Surrogate-model predictions

compound; symmetry; case; theory; result
zincite (ZnO); -; substitutional S on the O site as a nearest neighbour of the Si-on-O substitution; estimated HSE06; binding energy in the neutral charge state 0.32 eV
c-Si; -; one Cl atom in an interstitial position immediately neighbouring substitutional Pd on the Si site; ML-estimated HSE06; binding energy at E_F = the valence band's top 0.57 eV
wurtzite GaN; P63mc; nearest-neighbor pair of Ta on the Ga site and Li substituting for Ga; estimated HSE06; reaction energy gain for Li_Ga(-1) + Ta_Ga(+2) → Li_Ga–Ta_Ga(+1) 1.4 eV
wurtzite AlN; -; Ca atom occupying an Al site paired with substitutional Sc on the Al sublattice; ML-predicted HSE06; binding energy (positive if they attract) (Ca_Al(-1) + Sc_Al(0) → Ca_Al–Sc_Al(-1)) -0.04 eV
monoclinic ZrO2; P21/c; Nb_Zr-Re_Zr complex; ML-HSE06; pair binding energy at total charge -2 0.05 eV
zinc-blende ZnS; -; nearest-neighbour pair of interstitial F and a single Ag atom replacing Zn; ML-estimated HSE06; complex binding energy, Ag_Zn(-1) + F_i(-1) → Ag_Zn–F_i(-2) -0.26 eV
monoclinic HfO2; P21/c; vacant Hf site and substitutional Si on the O site on neighbouring sites; ML-predicted HSE06; binding energy (positive if they attract) (Si_O(+6) + v_Hf(-2) → Si_O–v_Hf(+4)) 8 eV
quartz (SiO2); P3221; Li at a Si site next to a F interstitial; ML-predicted HSE06; binding energy evaluated at mid-gap 0.41 eV
cubic Y2O3; Ia-3; interstitial carbon beside iron at an yttrium site; surrogate HSE06; binding energy for Fe_Y(-1) + C_i(-1) → Fe_Y–C_i(-2) 0.85 eV
hafnon, HfSiO4; -; lutetium atom occupying a silicon site next to a V_Si vacancy; estimated HSE06; equilibrium binding energy at the valence band's top 1.33 eV
zinc-blende InP; F-43m; interstitial Be next to interstitial F; ML-HSE06; binding energy (positive if they attract) (Fermi level at mid-gap) 1.07 eV
In0.5Ga0.5As, with In and Ga in alternate (001) planes (the real alloy is mostly random); -; complex of a B atom occupying a Ga site and a Ga vacancy; ML-HSE06; equilibrium binding energy at the conduction band's bottom 0.02 eV
Si2N2O; Cmc21; interstitial Pt atom [+2], orthorhombic; ML-estimated r2SCAN; energy barrier for diffusion (excluding formation) 0.88 eV
SiC; F-43m; Cd migration by the interstitial mechanism, 3C, charge 0; ML-estimated r2SCAN; migration barrier 1.62 eV
hexagonal BN; -; C on B's site next to interstitial Li; estimated HSE06; charge-conserving binding energy for C_B(+1) + Li_i(+1) → C_B–Li_i(+2) -1.21 eV
β-Ga2O3; C2/m; Re occupying one Ga site and substitutional C on the Ga site side by side; surrogate HSE06; binding energy of the 0 complex 0.64 eV